A machine-learned model estimated all of the following values to approximate the stated functional; they are not calculations or measurements. Some random noise has been added.

Next is the Be-on-Si substitution at the interface of SiGe(001) with an overlayer of Ti (remark: an idealized interface), where estimated DFT-r2SCAN puts the segregation energy at -1.39 eV.
Q: What is the estimated DFT-r2SCAN segregation energy (negative when the best interface site is more stable than a site inside the semiconductor) for Bi occupying one Si site sitting between the Ti₅Ge₃ film and the SiGe(110) surface (remark: an idealized interface)? A: about -0.8 eV.
[estimated DFT-r2SCAN] The bulk-to-interface transfer energy (dopant energy at the best interface site minus that in the semiconductor) for N at an interstitial site sitting between the Pt (fcc) film and the Si(001) surface (remark: an idealized interface) is -1.63 eV.
Here the segregation energy (final minus initial energy as the dopant leaves the semiconductor interior for the best interface site) for W at an interstitial site placed at the NiB-on-Si(001) interface (remark: an idealized interface) is given by estimated DFT-r2SCAN as about -2.6 eV.
Within the estimated DFT-r2SCAN approximation, the bulk-to-interface segregation energy for a substitutional Sn atom at the buried interface of Ir₂Si-covered SiGe(001) (remark: an idealized interface) takes the value -0.48 eV.
Q: What is the estimated DFT-r2SCAN segregation energy (negative when the best interface site is more stable than a site inside the semiconductor) for the MoSi₂/Ge(111) interface with an interstitial Zn atom (remark: an idealized interface)? A: -1.9 eV.
The estimated DFT-r2SCAN result for the interfacial segregation energy of an extra Ti atom between lattice sites located at the Si(111)/PdGa boundary (remark: an idealized interface) is -1.8 eV.
In the estimated DFT-r2SCAN description of an interface between NiAl and Si(110) containing B at an interstitial site (remark: an idealized interface), the segregation energy (final minus initial energy as the dopant leaves the semiconductor interior for the best interface site) is -2.90 eV.
Within the estimated DFT-r2SCAN approximation, the minimum segregation energy (interface minus semiconductor interior, at the most favourable site) for the B_Si substitutional defect in the interfacial region of PtGe₂ (CaCl2 type)/Si(110) (remark: an idealized interface) takes the value -0.8 eV.
Our estimated DFT-r2SCAN estimate of the best-site segregation energy for a substitutional Te atom sitting between the Pd film and the SiGe(001) surface (remark: an idealized interface) is about -1.68 eV.
Question: For interstitial C where Y meets Si(110) (remark: an idealized interface), what is the interface segregation energy (lowest-energy interface site minus semiconductor bulk site) in estimated DFT-r2SCAN? Answer: about -2.31 eV.
In this work, the interface segregation energy (lowest-energy interface site minus semiconductor bulk site) for the Ga_Si substitutional defect at the interface between Al₂Ti₂O₇ and Si(001) (remark: an idealized interface; a learned potential made the glass) at the estimated DFT-r2SCAN level is 0.42 eV.
Density functional theory with estimated DFT-r2SCAN puts the solute segregation energy (energy with the dopant at its preferred interface site less that with it in the semiconductor) for interstitial Zn at the Tl/Ge(111) interface (remark: an idealized interface) at about -1.8 eV.
Estimated DFT-r2SCAN predicts the interfacial segregation energy for the Al-on-Si substitution placed at the TaGe₂ (CrSi2 type)-on-Si(110) interface (remark: an idealized interface) to be -1.5 eV.
Modelling the Zn/Si(001) interface with one Li atom in an interstitial position (remark: an idealized interface) with estimated DFT-r2SCAN, one finds that the segregation energy per dopant atom is -1.0 eV.
The segregation energy (negative when the best interface site is more stable than a site inside the semiconductor) obtained with estimated DFT-r2SCAN for substitutional Bi at the boundary between Si(110) and a film of HfGe (FeB type) (remark: an idealized interface) is -1.4 eV.
